We used a machine-learned model to estimate what the named method would give for every value below; these are not calculations or measurements. Some random noise has been added.

Note that the ML-r²SCAN interface segregation energy (lowest-energy interface site minus semiconductor bulk site) for an extra Ni atom between lattice sites where amorphous Ti0.6Zn0.4O1.6 meets SiGe (100) (remark: an idealized interface; a learned potential made the glass) is -0.44 eV.
For the (V_F–Mo_i) defect complex in calcium difluoride (CaF2) (Fm-3m), the binding energy for neutral pair from neutral constituents (energy cost of separating the pair) at the ML-HSE06 level of theory is 0.7 eV.
The relaxed work of adhesion that ML-r²SCAN assigns to nickel (111) in contact with aluminum fluoride (11-20) (rhombohedral trifluoride type) across an interface containing S at an areal density of 13.0 nm^-2 (remark: not checked against measurements) is 0.1 J/m2.
Applied to the Co interstitial located at the silicon (100)/osmium (hcp) boundary (remark: an idealized interface), ML-r²SCAN gives the dopant segregation energy (positive if the dopant prefers the semiconductor interior to every interface site) as -1.8 eV.
For reference, the ML-HSE06 E_bind for neutral pair from neutral constituents (energy released on pairing) for an aluminum–tantalum defect pair (Al_Ge–Ta_i) in zinc-blende Si0.5Ge0.5 (ordered alloy) is 1.5 eV.
Our ML-HSE06 estimate of the binding energy of the complex (neutral defects, positive = bound) for the In-Cl pair (In_Si–Cl_Si) in diamond cubic silicon is 2.0 eV.
Applied to the titanium nitride (001)-on-tantalum hemicarbide (01-12) (anti-CdI2 type) interface carrying 0.38 ML of C (remark: this method has passed no lab check, and failed one on pairs that react), ML-r2SCAN+rVV10 gives the work of separation (relaxed, with the impurity staying on whichever surface gives the lower energy) as 1.3 J/m2.
ML-HSE06 | Cuᵢ-Mnᵢ in cubic O₃Sc₂ (Ia3̄, No. 206) | binding energy E_b for neutral pair from neutral constituents (energy released on pairing) | 0.3 eV
